Rough figures, taken from calculations and perturbed at random.

The electron barrier obtained with approximate r2SCAN+rVV10 with HSE06 band edges for the tetragonal TiAlN₂ (001) [rock salt (100)]/tetragonal Cu₂S (101) contact (remark: this method failed a lab check: a barrier's change between two metals on one substrate) is about 0.14 eV.
The predicted energy relative to the main interface site (in place of Si, in the interior of Si) for S in place of Ge or Si at the interface of Si on Si0.75Ge0.25(001) (1.66×10¹⁴ per cm²) (remark: the alloy is an ordered stand-in), using approximate r²SCAN, is about 0.02 eV.
For the electron barrier of the rhombohedral Sb (0001)/stannite Cu₂CdGeTe₄ (110) contact (remark: this method failed a lab check: a barrier's change between two metals on one substrate), approximate r2SCAN+rVV10 with HSE06 band edges yields 0.1 eV.
With the approximate HSE06 functional, the top of the highest hop in which the guest moves for diffusion of O-site S via O vacancies in MgO (charge state 0) works out to 4.77 eV.
In the case of the orthorhombic CaBr₂ (100)/tetragonal PdSe (110) interface, the valence offset (film less substrate) from approximate r2SCAN+rVV10 with HSE06 band edges is about -1.94 eV.
Result for Sn in place of Ga or In at the interface of In0.5Ga0.5As on InP(001) (1.43×10¹⁴ per cm²), approximate HSE06 level, segregation energy (from the interior of In0.5Ga0.5As): about 0.1 eV.
[approximate r2SCAN+rVV10] The work of separation for Fm-3m HfC(100) on Pm-3m Fe4N(100) is about 3.7 J/m².
The table lists the approximate r2SCAN with HSE06 band edges electron barrier for ZrW2 on SiGe(001) (remark: this method failed its lab check) as 1.25 eV.
